RbMgIrF6 [P-1]
functional: ML-r2SCAN+U+rVV10 shifted to the HSE06 gap
estimated absorption onset relative to the band gap: 0.197 eV

C28H34N8O4S2 [Pm, no. 6]
functional: ML-r2SCAN+rVV10 shifted to the HSE06 gap
estimated absorption onset relative to the band gap: 0.049 eV

Ga1 H1 O2 [Pc, no. 7]
functional: ML-r2SCAN+rVV10 shifted to the HSE06 gap
estimated absorption onset relative to the band gap: 0.139 eV

Ba3CuSb2O9 [Cc]
functional: ML-r2SCAN+U shifted to the HSE06 gap
estimated absorption onset relative to the band gap: 0.217 eV

Ir1 Lu3 O7 [P2_1/m, no. 11]
functional: ML-r2SCAN shifted to the HSE06 gap
estimated absorption onset relative to the band gap: 0.052 eV

Co1 Cr1 Lu1 O8 Sc1 Zn2 [Fmm2, no. 42]
functional: ML-r2SCAN+U shifted to the HSE06 gap
estimated absorption onset relative to the band gap: 0.159 eV

Sb2TeSe2 [Pnma]
functional: ML-r2SCAN+rVV10 shifted to the HSE06 gap
estimated absorption onset relative to the band gap: 0.106 eV

TeOF4 [I4]
functional: ML-r2SCAN+rVV10 shifted to the HSE06 gap
estimated absorption onset relative to the band gap: 0.225 eV